Properties predicted by machine learning for possibly hypothetical materials (not simulated directly)

The (40-3) surface plane of cadmium aluminum iodide CdAl2I8 in C2/m (from the bulk band edges) was studied in ML-hybrid DFT (HSE06), where its ionisation energy equals 6.83 eV.
Within ML-DFT (r2SCAN), TiSr2O2Se2 in C2/m (remark: without LO-TO splitting) is found to have a highest Γ-point phonon frequency of 676 cm-1.
Within an ML model of a dielectric-dependent hybrid with spin–orbit coupling, the β-Al0.75In0.5Ga0.75O3–β-Ga1.75In0.25O3 heterointerface, pseudomorphic on β-Ga2O3(010) (remark: this method failed a lab check) is found to have a valence-band offset (β-Al0.75In0.5Ga0.75O3 minus β-In0.25Ga1.75O3) of 0.08 eV.
amorphous Se0.4Ge0.31Sb0.29 was studied in ML-r2SCAN with HSE06's shift (remark: a learned potential made the glass; this method failed a lab check), where its predicted Tauc gap equals 0.57 eV.
Within ML-r2SCAN+rVV10, an orthorhombic Te2SO7(010)/orthorhombic Ag2SO4(011) stack (remark: this method failed a lab check) is found to have a work of separation (WoS) of 0.31 J/m2.
Within an ML model of a learned potential, amorphous As87La13 oxynitride with 20% N is found to have a mass density of 4.34 g/cc.
Within ML-r2SCAN and r2SCAN+rVV10, the lanthanum aluminum sulfide La3AlS6 in Cmc2_1 is found to have a static dielectric constant ε0 of 12.6.
amorphous B54La39P7 oxide was studied in ML-r2SCAN with HSE06's shift (remark: a learned potential made the glass; this method failed a lab check), where its predicted Tauc gap equals 6.42 eV.
Within ML-r2SCAN+rVV10, the cesium platinum telluride Cs4PtTe in Fmmm is found to have a me* of 0.57 mₑ.
amorphous Ta43Al31Si22Ti4 oxide was studied in ML-r2SCAN+rVV10 (remark: a learned potential made the glass), where its mass density equals 5.15 g/cc.
amorphous K0.45Si0.37Na0.18O1.05 was studied in ML-r2SCAN+rVV10 (remark: a learned potential made the glass), where its elastic modulus equals 36.0 GPa.
the potassium lutetium cadmium telluride KLuCdTe3 in Cmcm was studied in ML-GW (G₀W₀@r2SCAN), where its predicted Eg equals 2.74 eV.
the GaP0.8125As0.1875–AlP0.9375As0.0625 heterointerface, pseudomorphic on Al0.5Ga0.5As(001) was studied in ML-HSE06 with spin–orbit coupling (remark: this method failed a lab check), where its conduction-band offset (AlAs0.0625P0.9375 minus GaAs0.1875P0.8125) equals -0.40 eV.
Within ML-DFT (r2SCAN), CsCl-type BeFe is found to have a predicted Eg of 0.00 eV.
Within ML-DFT (r2SCAN), V2Fe6Co in I4/mmm is found to have a predicted Eg of 0.00 eV.
Within ML-r2SCAN+rVV10 with HSE06 band edges, orthorhombic BaPbO3(001)/orthorhombic MgSiN2(010) is found to have a valence-band offset (BaPbO3 minus MgSiN2) of -0.15 eV.
Within ML-r2SCAN+rVV10 with HSE06 band edges, 1L α-In2Se3 (tetrahedral In down) in contact with Au(111) (remark: this method failed a lab check) is found to have a Schottky barrier Φn of 0.56 eV.
amorphous silicon boron oxynitride (B/(Si+B) = 0.45, N/(N+O) = 0.42) was studied in ML-r2SCAN+rVV10 (remark: a learned potential made the glass), where its mass density equals 2.28 g/cc.
Within ML-r2SCAN+rVV10, the (011) surface plane of rubidium indium iodide Rb2InI3 in P2_12_12 is found to have an ionisation energy of 4.90 eV.
Within ML-hybrid DFT (HSE06), Mn3Te6As2S6 in P2/m is found to have a predicted Eg of 0.00 eV.
the Ga0.25In0.75P–ZnTe0.375S0.625 heterointerface, pseudomorphic on InP(001) was studied in ML-HSE06 with spin–orbit coupling (remark: this method failed a lab check), where its valence-band offset (In0.75Ga0.25P minus ZnS0.625Te0.375) equals -0.06 eV.
Within ML-DFT (r2SCAN), the lanthanum manganese tantalum nitride La2MnTaN5 in Cmc2_1 is found to have an E_f of -1.28 eV/atom.
Within ML-r2SCAN+D3, amorphous Te0.5Ge0.39Sb0.11 (remark: a learned potential made the glass) is found to have a predicted electronic band gap ignoring tail states of 0.95 eV.
Within ML-r2SCAN+rVV10, the lithium magnesium protactinium sulfide LiMgPaS4 in Imma (at T = 300 K) is found to have a κL (isotopically pure) of 4.4 W/(m·K).